Neural-network predictions for known or invented materials.

ML-r2SCAN predicts that CuNi3Se4 (space group P-4m2) has a bulk modulus of 80 GPa.
ML-r2SCAN+rVV10 predicts that cubic Ag3Te4Zr (space group P-43m, no. 215) has a bulk modulus of 20.7 GPa.
ML-r2SCAN+rVV10 with HSE06 band edges gives Tl(0001) on top of GaN(10−10) (wurtzite type) an electron barrier of 1.26 eV.
ML-r2SCAN gives Na8PrSbMo8O32 (space group I-4) a shear modulus of 23.0 GPa.
ML-r2SCAN predicts that CaAu5Ge2 (space group Immm) has a plasma frequency of 4.84 eV.
ML-r2SCAN predicts that monoclinic Ir8Mn3Sc (space group Pc, no. 7) has a plasma frequency of 2.38 eV.
ML-r2SCAN predicts that Co60Hf12Fe21B7 glass (remark: a learned potential made the glass; the modulus is about 15% above a fully relaxed glass's) has a Young's modulus of 150 GPa.
ML-r2SCAN+rVV10 predicts that monoclinic Au7Pd4Tb3(010) (space group C2/m, no. 12) has a work function of 4.41 eV.
ML-r2SCAN+rVV10 predicts that hexagonal GeLi8O6 (space group P63cm, no. 185) has a bulk modulus of 87 GPa.
ML-r2SCAN gives trigonal AgCu2La3 (space group P-3m1, no. 164) a shear modulus of 19.2 GPa.
ML-r2SCAN predicts that largely disordered W3Ca on top of a-ZrO2 (remark: a learned potential made the glass) has a unrelaxed work of separation of 4.07 J/m².
ML-r2SCAN+rVV10 gives Nb5Si3(101) [I4/mcm] on Ru(10-11) [P63/mmc], fit 2 (remark: this method failed a lab check) a work of separation of 5.38 J/m².